ML-r2SCAN+rVV10 predicts that Si0.67K0.33O1.505 glass (remark: a learned potential made the glass) has a density of 2.26 g/cm³.
ML-r2SCAN gives non-crystalline Fe58P13Y29 (remark: a learned potential made the glass) a density of 5.85 g/cm³.
ML-r2SCAN predicts that Cu8Mo27N19Zr46 glass (remark: a learned potential made the glass) has a density of 7.49 g/cm³.
ML-r2SCAN+rVV10 predicts that Ta0.44In0.36Zn0.2O1.84 glass (remark: a learned potential made the glass) has a density of 7.39 g/cm³.
ML-r2SCAN+rVV10 gives Si0.65Ga0.28In0.07O1.825 glass (remark: a learned potential made the glass) a density of 3.08 g/cm³.
ML-r2SCAN+rVV10 gives amorphous Nb66Si34 oxide (remark: a learned potential made the glass) a density of 3.48 g/cm³.
ML-r2SCAN+rVV10 gives Si0.9Nb0.1O2.05 glass (remark: a learned potential made the glass) a density of 2.41 g/cm³.
ML-r2SCAN+rVV10 predicts that In25S20Se55 glass (remark: a learned potential made the glass) has a density of 4.70 g/cm³.
ML-r2SCAN+rVV10 predicts that Si0.59B0.26Al0.08Mg0.07O1.76 glass (remark: a learned potential made the glass) has a density of 2.20 g/cm³.
ML-r2SCAN+rVV10 gives Al0.53Pb0.47O1.265 glass (remark: a learned potential made the glass) a density of 6.07 g/cm³.
ML-r2SCAN+rVV10 gives amorphous Ge47Si35W18 oxide (remark: a learned potential made the glass) a density of 3.61 g/cm³.
ML-r2SCAN+rVV10 predicts that Zr0.49Hf0.45B0.06OxNy glass (N/(N+O) = 0.46) (remark: a learned potential made the glass) has a density of 7.50 g/cm³.